Estimates, from a fitted model

For each compound: ML-estimated formation enthalpy [eV/atom]; ML-estimated melting point [kelvin]; ML-estimated bulk modulus [GPa]; ML-estimated Debye temperature Θ_D [K]; ML-estimated linear thermal expansion coefficient [10⁻⁶ K⁻¹]
Mn3N7 (Im-3m, no. 229) 0.23 957 70 420 18
H6Al3S4 -0.56 550 13 280 18
TiNi2O4 -2.13 2041 180 580 10
ZrNi2SnP3 -0.74 1429 140 390 11
ZrO3 -2.89 1828 140 510 9
PS10V2 -0.54 707 14 220 19
Pr2Lu17 (R-3m, no. 166) -0.11 1689 47 180 10
Li2Nd3Se3I5 -1.79 1149 28 170 24
LuO -3.09 2809 170 350 11
GeCu 0.00 735 100 330 16
K2Ta4O11 -2.98 1935 130 380 6.8
CaFe4O7 -1.99 1722 160 520 10
Se3Ru -0.46 1195 76 290 11
SrTa2Cr2H4O11 -2.37 1573 130 510 10
Nd2Sn2Te7 -0.90 1165 40 180 15
In2Sn3Te2Br8 -0.78 615 19 140 25
CaLu4Sc2O10 -3.84 2371 160 450 9
Be3S2F18 -2.53 263 10 230 32
Cs3N -0.11 571 10 86 36
FeAg 0.25 1327 110 280 17
Co2Ti3As2P -0.92 1736 150 430 11
Tb4ScGa12 -0.62 1404 79 310 16
KMgAgCd2S4 -0.96 1229 41 220 13
WTeO4 (Cc, no. 9) -1.68 1066 55 270 11